These notes report only estimates from a machine-learned model of what the named methods would give, not calculations or measurements. Some random noise has been added.

Checked the surrogate r²SCAN relaxed separation energy per unit area for the Ag(111)/IrO2(100) (rutile structure) interface with 11.3 atoms of N per square nanometre (remark: not checked against measurements) and got 0.2 J/m².
Our surrogate r²SCAN estimate of the relaxed film-substrate work of separation for CoAl(110) on ZrSi(111) (FeB structure) with C at 6.0 atoms per nm² between them (remark: not checked against measurements) is 3.0 J/m².
In the case of an overlayer of NiAl(110) on HfO2(111) (baddeleyite structure) with H at a coverage of 0.15 ML at the buried interface (remark: this method failed a lab check: a work of adhesion's change between two substrates), the relaxed work of adhesion from surrogate r2SCAN+rVV10 is 1.1 J/m².
According to surrogate r²SCAN, the relaxed work of adhesion for the Ag(111)/InTaO4(010) (wolframite structure) boundary decorated with 1.1e15 S atoms per square centimetre (remark: not checked against measurements) equals 0.0 J/m².
